ML estimates for real and hypothetical materials:

* tetragonal Hf6Al2In4Pd3 (P4_2/mmc, No. 131), Pd–Al exchange defect, charge: 0: ML-r2SCAN formation energy of a close antisite pair 1.20 eV
* triclinic Ba3CaHf4Cl24 (P1, No. 1): ML-HSE06 predicted Eg 5.18 eV
* Be4RhTaO8 (Cmmm), interstitial O, in the growth that favours it most: ML-r²SCAN with HSE06 band edges (remark: further charges may be stable) defect formation energy at mid-gap 2.45 eV
* triclinic Ga3FeP4 (P-1, No. 2), Ga vacancy defect (Vac_Ga), at the allowed chemical potentials that minimize its formation energy: ML-r²SCAN with HSE06 band edges (remark: further charges may be stable) defect formation energy at mid-gap 2.29 eV
* trigonal KCaCrF6 (P-31c, No. 163): ML-r²SCAN+U enthalpy of formation -3.46 eV/atom
* orthorhombic CrRe7P8N8 (Cmc2_1, No. 36): ML-HSE06 predicted Eg 0.07 eV
* cuprite Cu2O, H at an interstitial site (H_i): ML-r2SCAN (remark: further charges may be stable) transition level ε(+/0) measured from the VBM 0.71 eV
* interface of Ba0.5Ca0.5Zr0.75Hf0.25O3 with Y0.5Bi0.5Ga0.75Lu0.25O3, (001) orientation, at the in-plane lattice constant of KTaO3: an ML model of a dielectric-dependent hybrid + spin-orbit coupling (remark: this method failed a lab check) valence-band offset (first layer minus the second layer) -1.46 eV
* rhombohedral BaCu10Ge4PbC6 (R3m, No. 160): ML-r2SCAN rigidity modulus 43.2 GPa
* rhombohedral LiInTi2O6 (R-3, No. 148): ML-r2SCAN (remark: without LO-TO splitting) highest optical phonon frequency at Γ 708 1/cm
* monolayer GaTe on an In(101) electrode: ML-r²SCAN+rVV10 with HSE06 band edges (remark: this method failed a lab check) n-type barrier height 0.41 eV
* Fm-3m HoAs(100) on R-3m Ba2NF(10-14): ML-r²SCAN+rVV10 (remark: this method failed a lab check) ideal work of separation 1.15 J/m^2